compound & theory & E$_v$(film) - E$_v$(substrate) [eV] \\
\hline
Pm-3m SrZrO3(100) on Pnma LaGaO3(110) & ML-r2SCAN+rVV10 with HSE06 band edges & 0.60 \\
rock-salt magnesium oxide (100) on hexagonal SrAgP(10-12) & ML-r2SCAN+rVV10 with HSE06 band edges & -3.74 \\
P4/nmm SnO(001) on Pnnm RuP2(101) & ML-r2SCAN+rVV10 with HSE06 band edges & 0.19 \\
trigonal MgO$_2$H$_2$(0001) on cubic zinc diselenide (100) & ML-r2SCAN+rVV10 with HSE06 band edges & -0.33 \\
R-3m B6P(01-12) on P63/mmc Li3P(0001) & ML-r2SCAN+rVV10 with HSE06 band edges & -0.56 \\
R-3m Bi4Te3(10-14) on R-3c Cr2O3(0001) & ML-r2SCAN+rVV10 with HSE06 band edges & 2.23 \\
wurtz-kesterite Ag$_2$ZnSiS$_4$(010) on cubic lead telluride (110), lattice match 2 & ML-r2SCAN+rVV10 with HSE06 band edges & -1.16 \\
orthorhombic strontium zinc oxide (001) on cubic strontium sulfide (100), lattice match 2 & ML-r2SCAN+rVV10 with HSE06 band edges & -0.76 \\